Estimates for ideal, clean interfaces

Ru2Si (100) on NdPt2 (110) | surrogate r2SCAN+rVV10 | interface separation energy: 3.94 J m-2
In (101) on ZrTe3 (001) | surrogate r2SCAN+rVV10 | interface separation energy: 0.62 J m-2
HfGeO4 (001) with an Ir (111) overlayer | surrogate r2SCAN+rVV10 (remark: this method failed a lab check: a work of adhesion's change between two substrates) | work of interfacial separation per unit area: 1.08 J m-2
CuMnAs (100) on TiN (100) | surrogate r2SCAN+rVV10 | interface separation energy: 1.66 J m-2
P63/mmc GaS(0001) on F-43m ScPdSb(100) | surrogate r2SCAN+rVV10 | interface separation energy: 0.52 J m-2
ScN (001) with a Zn (0001) overlayer | surrogate r2SCAN+rVV10 (remark: this method failed its lab check) | work of interfacial separation per unit area: 1.1 J m-2
YOF (0001) with a Pd (111) overlayer | surrogate r2SCAN+rVV10 (remark: this method failed a lab check: a work of adhesion's change between two substrates) | work of interfacial separation per unit area: 0.62 J m-2
YZn (110) on Os (0001) | surrogate r2SCAN+rVV10 | interface separation energy: 3.91 J m-2
P-6m2 ZrTe(10-10) on F-43m ZnTe(100) | surrogate r2SCAN+rVV10 (remark: this method failed a lab check: work of separation) | interface separation energy: 0.33 J m-2
NaCl (100) on KH (100) | surrogate r2SCAN+rVV10 | interface separation energy: 0.39 J m-2
Ti2AlN (0001) on Li (100) | surrogate r2SCAN+rVV10 | interface separation energy: 1.98 J m-2
Sr2TiO4 (001) on tetragonal PbTiO3 (210) | surrogate r2SCAN+rVV10 | interface separation energy: 1.62 J m-2
Pd (110) on Co2FeAl (111) | surrogate r2SCAN+rVV10 | interface separation energy: 3.95 J m-2
Fm-3m ScB12(110) on Cmcm CaPtO3(110) | surrogate r2SCAN+rVV10 (remark: this method failed a lab check: work of separation) | interface separation energy: 4.79 J m-2
LaH2 (111) on CoGa (110) | surrogate r2SCAN+rVV10 | interface separation energy: 2.07 J m-2
CoPt (100) on InGaZnO4 (11-20) | surrogate r2SCAN+rVV10 (remark: this method failed a lab check: work of separation) | interface separation energy: 1.92 J m-2
Pm-3m AuZn(111) on Pnnm InS(010) | surrogate r2SCAN+rVV10 (remark: this method failed a lab check: work of separation) | interface separation energy: 1.14 J m-2
ThN (111) on InBi (001) | surrogate r2SCAN+rVV10 | interface separation energy: 1.79 J m-2
Pm-3m SrMg(111) on Pnma LaYO3(110) | surrogate r2SCAN+rVV10 (remark: this method failed a lab check: work of separation) | interface separation energy: 1.37 J m-2
Pnma NiGe(001) on Fm-3m Ir(100) | surrogate r2SCAN+rVV10 | interface separation energy: 4.08 J m-2
Ti6O (0001) on NbO (100) | surrogate r2SCAN+rVV10 | interface separation energy: 4.24 J m-2
Fm-3m TiC(100) on P63/mmc Cd(10-10) | surrogate r2SCAN+rVV10 | interface separation energy: 1.5 J m-2
Ba2CaWO6 (101) on SrY2O4 (100) | surrogate r2SCAN+rVV10 | interface separation energy: 1.16 J m-2
PtTe (0001) on Hf2N2S (01-11) | surrogate r2SCAN+rVV10 (remark: this method failed a lab check: work of separation) | interface separation energy: 0.44 J m-2